crystal; space group; case; method; remark; result
KPtAsS2; P21; -; ML-rev-vdW-DF2; -; E_f -0.67 eV atom⁻¹
Ir(001) on SiC(10−10) (4H structure); -; -; ML-r2SCAN+rVV10 with HSE06 band edges; -; barrier height ΦBn 1.91 eV
Li2CsVS4; P-42m; -; ML-r2SCAN+rVV10; -; effective mass of holes 1.65 m0
IrSn2 on Si(001), with segregated Er; -; -; ML-r2SCAN with HSE06 band edges; "this method failed a lab check; 4f levels left out"; barrier height ΦBn 0.48 eV
SrLaCuS3; Cmcm; (100) surface, from the bulk band edges; ML-DFT (r2SCAN); -; E_vac − E_VBM 4.47 eV
Ta2SbTe12Rh3(100) surface; Fm-3m; -; ML-r2SCAN+rVV10; -; γ_surf 0.37 J/m^2
LuCuAl; Pnma; neutral v_Al, at the Al-rich extreme; ML-DFT (r2SCAN); -; defect formation enthalpy ΔHf 2.30 eV
crystalline AgIr deposited on a-ZrO2, with 7 O/nm² at the interface; -; -; ML-DFT (r2SCAN); "a learned potential made the glass; this method failed a lab check"; effective workfunction Φ_eff 5.92 eV
Fm-3m CaF2(111) on Fm-3m TmN(100); -; -; ML-r2SCAN+rVV10 with HSE06 band edges; 4f levels left out; valence band offset of CaF2 with respect to TmN -6.12 eV
non-crystalline nickel-tantalum-silicon (81 at.% Ni, 12 at.% Ta and 7 at.% Si); -; -; ML-DFT (r2SCAN); a learned potential made the glass; ΔE_form -0.14 eV atom⁻¹
glassy bismuth-tellurium-selenium (44 at.% Bi, 3 at.% Te and 53 at.% Se); -; -; ML-r2SCAN+rVV10; a learned potential made the glass; E-modulus 24.5 GPa
Nb3S2; I4/mmm; (211) surface; ML-DFT (LDA); -; E_vac − EF 4.19 eV